{"formula": "KIn6Ga2Pt5", "sg": "P-3m1", "xc": "ML-r²SCAN+rVV10", "heat of formation [eV per atom]": -0.52}